Output of a DFT surrogate for real and hypothetical materials (not first-principles results).

Y3Ni2C4Br (space group No. 38) by ML-DFT-r2SCAN -> ΔHf -0.64 eV per atom